Estimates, from a fitted model

Columns: ML-estimated band gap energy [eV]; ML-estimated formation enthalpy [eV/at.]
Ba2SmAg3Te5 is 1.14, -1.18
C2/m Y4Ge(SO)4 is 2.60, -2.81
BaPtMo2O9 is 1.98, -1.98
R-3m CaSnN1.9C0.1 is 2.29, -0.62
Cm Na2HgSnSe3S is 1.92, -0.73
BiSF is 1.73, -1.30
LiMgVS4 is 1.55, -1.18
Pnma CsSc(TeO3)2 is 4.00, -2.03